# Learned estimates of DFT results for materials that may not exist

Q: What does ML-r2SCAN+rVV10 give for melt-quenched amorphous Pb<sub>0.66</sub>Al<sub>0.26</sub>Ge<sub>0.08</sub>O<sub>1.21</sub> (remark: a learned potential made the glass)?
A: The formation energy is -1.8 eV/atom.

Q: What does ML-r2SCAN+rVV10 give for melt-quenched amorphous Si<sub>0.59</sub>Zr<sub>0.19</sub>B<sub>0.16</sub>Y<sub>0.06</sub>O<sub>x</sub>N<sub>y</sub> (N/(N+O) = 0.24) (remark: a learned potential made the glass)?
A: The formation energy is -2.6 eV/atom.

Task: estimate the ML-r2SCAN+rVV10 result for melt-quenched amorphous Bi<sub>0.62</sub>Si<sub>0.23</sub>Al<sub>0.15</sub>O<sub>1.615</sub> (remark: a learned potential made the glass).
Answer: formation energy -2.0 eV/atom

Task: estimate the ML-r2SCAN+rVV10 result for melt-quenched amorphous Zr<sub>0.76</sub>Ta<sub>0.13</sub>Ti<sub>0.11</sub>O<sub>2.065</sub> (remark: a learned potential made the glass).
Answer: formation energy -3.5 eV/atom

Q: What does ML-r2SCAN+rVV10 give for amorphous Si78La11Mg6B5 oxide (remark: a learned potential made the glass)?
A: The formation energy is -3.0 eV/atom.

Task: estimate the ML-r2SCAN+rVV10 result for melt-quenched amorphous Al<sub>0.64</sub>Ta<sub>0.36</sub>O<sub>1.86</sub> (remark: a learned potential made the glass).
Answer: formation energy -3.1 eV/atom

Task: estimate the ML-r2SCAN+rVV10 result for melt-quenched amorphous Ta<sub>0.76</sub>Al<sub>0.24</sub>O<sub>2.26</sub> (remark: a learned potential made the glass).
Answer: formation energy -3.1 eV/atom

Q: What does ML-r2SCAN+rVV10 give for melt-quenched amorphous Al<sub>0.76</sub>Zr<sub>0.2</sub>Mg<sub>0.04</sub>O<sub>1.58</sub> (remark: a learned potential made the glass)?
A: The formation energy is -3.3 eV/atom.

Task: estimate the ML-r2SCAN result for a-Al<sub>30</sub>Co<sub>22</sub>Ni<sub>22</sub>P<sub>26</sub> (remark: a learned potential made the glass).
Answer: formation energy -0.4 eV/atom

Q: What does ML-r2SCAN give for a-B<sub>23</sub>Fe<sub>70</sub>Ni<sub>7</sub> (remark: a learned potential made the glass)?
A: The formation energy is 0.0 eV/atom.

Q: What does ML-r2SCAN+rVV10 give for melt-quenched amorphous Nb<sub>24</sub>P<sub>27</sub>Se<sub>49</sub> (remark: a learned potential made the glass)?
A: The formation energy is -0.5 eV/atom.

Task: estimate the ML-r2SCAN result for a-Mo<sub>14</sub>Si<sub>8</sub>Zr<sub>78</sub> (remark: a learned potential made the glass).
Answer: formation energy 0.0 eV/atom

Q: What does ML-r2SCAN+rVV10 give for melt-quenched amorphous Y<sub>0.64</sub>B<sub>0.36</sub>O<sub>1.5</sub> (remark: a learned potential made the glass)?
A: The formation energy is -3.5 eV/atom.

Task: estimate the ML-r2SCAN+rVV10 result for melt-quenched amorphous Ni<sub>19</sub>O<sub>6</sub>Ti<sub>75</sub> (density 2.220 g/cm³) (remark: a learned potential made the glass).
Answer: formation energy -0.3 eV/atom

Q: What does ML-r2SCAN+rVV10 give for amorphous Hf55Pb45 oxide (remark: a learned potential made the glass)?
A: The formation energy is -2.8 eV/atom.

Q: What does ML-r2SCAN+rVV10 give for melt-quenched amorphous Si<sub>0.6</sub>Sr<sub>0.29</sub>Ta<sub>0.11</sub>O<sub>1.765</sub> (remark: a learned potential made the glass)?
A: The formation energy is -3.1 eV/atom.

Task: estimate the ML-r2SCAN+rVV10 result for melt-quenched amorphous Ti<sub>0.45</sub>Ta<sub>0.32</sub>Ge<sub>0.17</sub>Nb<sub>0.06</sub>O<sub>2.19</sub> (remark: a learned potential made the glass).
Answer: formation energy -2.9 eV/atom

Task: estimate the ML-r2SCAN+rVV10 result for melt-quenched amorphous Ta<sub>0.45</sub>Sr<sub>0.4</sub>Bi<sub>0.15</sub>O<sub>1.75</sub> (remark: a learned potential made the glass).
Answer: formation energy -3.0 eV/atom

Task: estimate the ML-r2SCAN+rVV10 result for melt-quenched amorphous Ge<sub>3</sub>Se<sub>20</sub>Te<sub>77</sub> (remark: a learned potential made the glass).
Answer: formation energy 0.1 eV/atom

Q: What does ML-r2SCAN give for a-Cu<sub>75</sub>Ni<sub>8</sub>Si<sub>8</sub>W<sub>9</sub> (remark: a learned potential made the glass)?
A: The formation energy is 0.1 eV/atom.

Q: What does ML-r2SCAN+rVV10 give for amorphous Co92Si8 oxide (remark: a learned potential made the glass)?
A: The formation energy is -1.7 eV/atom.

Task: estimate the ML-r2SCAN+rVV10 result for melt-quenched amorphous Ga<sub>0.31</sub>In<sub>0.27</sub>Hf<sub>0.24</sub>Zr<sub>0.18</sub>O<sub>1.71</sub> (remark: a learned potential made the glass).
Answer: formation energy -2.7 eV/atom

Q: What does ML-r2SCAN+rVV10 give for melt-quenched amorphous Se<sub>0.9</sub>Si<sub>0.1</sub> (remark: a learned potential made the glass)?
A: The formation energy is -0.1 eV/atom.

Q: What does ML-r2SCAN+rVV10 give for melt-quenched amorphous Zr<sub>0.51</sub>Hf<sub>0.28</sub>Ti<sub>0.21</sub>O<sub>2</sub> (remark: a learned potential made the glass)?
A: The formation energy is -3.6 eV/atom.